Estimated by a model fitted to DFT

formula	symmetry	system	theory	remark	result
4H-SiC	P63mc	Zn on C's site next to interstitial F	estimated DFT-HSE06	shallow levels aren't counted	ε(+/-) − E_v 1.26 eV
theta-Al2O3	-	C_O–Nb_Al center	ML-DFT-HSE06	shallow levels aren't counted	ε(5+/4+) − E_v 0.81 eV
sphalerite (ZnS)	-	Lu_Zn–Mn_i center	ML-predicted DFT-HSE06	shallow levels aren't counted	ε(+/0) − E_v 2.68 eV
monoclinic HfO2	P21/c	Se on O's site next to interstitial H	ML-predicted DFT-HSE06	shallow levels aren't counted	ε(7+/5+) − E_v 0.56 eV
monoclinic Ga2O3	-	Co_i–Cr_i center	surrogate DFT-HSE06	shallow levels aren't counted	ε(2+/+) − E_v 3.23 eV
C	Fd-3m	F_C–Sn_C center	ML-DFT-HSE06	shallow levels aren't counted	ε(-/2-) − E_v 4.41 eV
α-quartz SiO2	-	I_O–Li_i center	surrogate DFT-HSE06	shallow levels aren't counted	ε(+/0) − E_v 5.22 eV
wurtzite AlN	P63mc	Li_Al–Ni_i center	estimated DFT-HSE06	shallow levels aren't counted	ε(+/0) − E_v 0.9 eV
β-Si3N4	P63/m	Be_Si–Ca_Si center	ML-DFT-HSE06	shallow levels aren't counted	ε(+/0) − E_v 0.31 eV
α-SnO	P4/nmm	Cu_Sn–N_O center	ML-predicted DFT-HSE06	shallow levels aren't counted	ε(+/0) − E_v 0.09 eV
zinc-blende ZnSe	F-43m	Ti_Zn–W_Zn center	estimated DFT-HSE06	shallow levels aren't counted	ε(2+/+) − E_v 1.26 eV
baddeleyite (ZrO2)	-	Te_O–Y_Zr center	ML-estimated DFT-HSE06	shallow levels aren't counted	ε(3+/+) − E_v 1.38 eV
zinc-blende GaAs	F-43m	Nb on Ga's site next to a vacancy of As	ML-estimated DFT-HSE06	shallow levels aren't counted	ε(2+/+) − E_v 0.2 eV
zinc-blende GaP	F-43m	Ti_Ga–V_Ga center	ML-DFT-HSE06	shallow levels aren't counted	ε(2-/3-) − E_v 1.86 eV
hexagonal GeO2	-	Ga_Ge–Ga_Ge center	ML-predicted DFT-HSE06	shallow levels aren't counted	ε(0/-) − E_v 1.56 eV
Si2N2O	Cmc21	Ti_Si–V_N center	estimated DFT-HSE06	shallow levels aren't counted	ε(0/-) − E_v 3.43 eV
cuprite Cu2O	-	Al_Cu–K_Cu center	surrogate DFT-HSE06	shallow levels aren't counted	ε(+/0) − E_v 1.43 eV
rock-salt MgO	-	Nb_Mg–N_i center	surrogate DFT-HSE06	shallow levels aren't counted	ε(4+/3+) − E_v 0.61 eV
bixbyite In2O3	Ia-3	Ca on In's site next to Si on In's site	ML-predicted DFT-HSE06	shallow levels aren't counted	ε(+/0) − E_v 0.7 eV
diamond cubic Si	-	As_Si–Li_i center	ML-estimated DFT-HSE06	shallow levels aren't counted	ε(2+/0) − E_v 0.89 eV
α-GaN	-	Si_Ga–W_Ga center	ML-estimated DFT-HSE06	shallow levels aren't counted	ε(+/0) − E_v 3.17 eV
C-type Y2O3	-	C_Y–Mg_Y center	ML-predicted DFT-HSE06	shallow levels aren't counted	ε(2-/4-) − E_v 4.9 eV
zircon-type HfSiO4	-	C_O–Sn_Si center	ML-predicted DFT-HSE06	shallow levels aren't counted	ε(-/2-) − E_v 3.95 eV
InGaZnO4	P2/m	Li_Zn–Sr_In center, atomically ordered alloy	estimated DFT-HSE06	shallow levels aren't counted	ε(-/2-) − E_v 1.15 eV
hexagonal La2O3	P-3m1	B_La–O_i center	ML-DFT-HSE06	shallow levels aren't counted	ε(0/2-) − E_v 1.93 eV
fluorite CaF2	-	Ag_Ca–Re_Ca center	surrogate DFT-HSE06	shallow levels aren't counted	ε(-/2-) − E_v 8.29 eV
HfZrO4	Pc	Lu_Zr–Sc_Hf center, atomically ordered alloy	ML-predicted DFT-HSE06	shallow levels aren't counted	ε(0/2-) − E_v 1.15 eV
wurtzite ZnO	-	Cd_Zn–S_O center	ML-DFT-HSE06	shallow levels aren't counted	ε(+/0) − E_v 0.54 eV
2H-MoS2	P63/mmc	O on S's site next to interstitial Cu	estimated DFT-HSE06	shallow levels aren't counted	ε(0/-) − E_v 1.38 eV
h-BN	-	Ga_B–W_B center	ML-DFT-HSE06	shallow levels aren't counted	ε(+/0) − E_v 3.53 eV
rutile TiO2	-	Sn_Ti–Cu_i center	ML-estimated DFT-HSE06	shallow levels aren't counted	ε(3+/2+) − E_v 0.25 eV
rhombohedral LaAlO3	R-3c	Ba on La's site next to N on O's site	ML-DFT-HSE06	shallow levels aren't counted	ε(4+/3+) − E_v 0.22 eV